Surrogate-model predictions

* Fm-3m ScSe(100) on P4/nmm ThOS(001): ML-predicted r2SCAN+rVV10 (remark: this method failed a lab check: work of separation) work of separation 1.5 J/m²
* Fe(100) [Im$\bar{3}$m]/Ni$_{3}$Se$_{2}$(11$\bar{2}$0) [R32] stack: ML-predicted r2SCAN+rVV10 work of separation 3.47 J/m²
* P63/mmc Cd(0001) on Pm-3m LaAlO3(110): ML-predicted r2SCAN+rVV10 (remark: this method failed a lab check: work of separation) work of separation 0.64 J/m²
* Pnma Pd3B(010) on Fm-3m KH(110): ML-predicted r2SCAN+rVV10 (remark: this method failed a lab check: work of separation) work of separation 1.47 J/m²
* CoSi(111) [P2$_{1}$3]/AlB$_{2}$(0001) [P6/mmm] stack: ML-predicted r2SCAN+rVV10 work of separation 4.27 J/m²
* Cu(111) [Fm$\bar{3}$m]/LaOCl(001) [P4/nmm] stack: ML-predicted r2SCAN+rVV10 (remark: this method failed a lab check: work of separation) work of separation 0.44 J/m²
* P63/mmc Co(0001) on F-43m TaRuSb(110): ML-predicted r2SCAN+rVV10 (remark: this method failed a lab check: work of separation) work of separation 3.81 J/m²
* MoSi$_{2}$(101) [I4/mmm]/Ta(110) [Im$\bar{3}$m] stack: ML-predicted r2SCAN+rVV10 work of separation 4.62 J/m²
* PdHg(101) [P4/mmm]/BaAgSb(10$\bar{1}$0) [P6$_{3}$/mmc] stack: ML-predicted r2SCAN+rVV10 (remark: this method failed a lab check: work of separation) work of separation 1.08 J/m²
* VH$_{2}$(110) [Fm$\bar{3}$m]/NbAs(001) [I4$_{1}$md] stack: ML-predicted r2SCAN+rVV10 work of separation 3.59 J/m²
* Pnma SrNbO3(100) on P42/mnm SnO2(100): ML-predicted r2SCAN+rVV10 (remark: this method failed a lab check: work of separation) work of separation 3.19 J/m²
* Ti(0001) coating on LaAlO$_{3}$(10$\bar{1}$4) (rhombohedral perovskite type): ML-predicted r2SCAN+rVV10 (remark: this method failed a lab check: a work of adhesion's change between two substrates) work of separation 2.56 J/m²